According to ML-DD-RSH-CAM, the V(F) defect in CaHf2F10 (C2/c, No. 15) (remark: further charges may be stable) has a transition level below conduction band (+1/0) of 2.61 eV.
According to ML-r2SCAN meta-GGA, Mn5Mo3 (P4/mmm) has an interband ε2 (0.5 eV) of 73.
According to ML-r2SCAN meta-GGA, Ca9MgAl16Zn36 (Pmmn, No. 59) has an interband ε2 (2 eV) of 32.0.
According to ML-r2SCAN meta-GGA, LaAsO4 (I-4) has a highest longitudinal phonon frequency at gamma of 885 cm-1.
According to ML-r2SCAN shifted to the HSE06 gap, K5Y2InCu2Mo4O21 (P1, No. 1) has an onset of direct absorption at 1 per μm of 3.84 eV.
According to ML-r2SCAN+rVV10, AgCuMgAlS4 (I-4, No. 82) has a largest atomic moment of 0.200 μB.
At the ML-r2SCAN meta-GGA level, Si4PtGa (Cmc2_1, No. 36) shows a formation energy with spin-orbit coupling of -0.17 eV/atom.
At the ML-r2SCAN+rVV10 level, Ba3Sc6MnSe13 (Cmc2_1, No. 36) (temperature: 300 K) shows a lattice thermal conductivity in 100 nm grains of 1.02 W/(m K).
According to ML-r2SCAN meta-GGA, Ca5Zr3Se2N6 (R-3m) has a hole density of states mass of 1.03 m_e.
According to ML-r2SCAN meta-GGA, BaGa2As2O7 (R32, No. 155) has a largest shear d of 7.9 pC/N.
At the ML-r2SCAN meta-GGA level, LaAgOTe (P4/nmm, No. 129) (temperature: 300 K) shows a median speed (heat carriers) of 1.95 km/s.
At the ML-r2SCAN meta-GGA level, Y2Ag4V3Al (P-4m2, No. 115) shows an elastic constant (C13) of 74 GPa.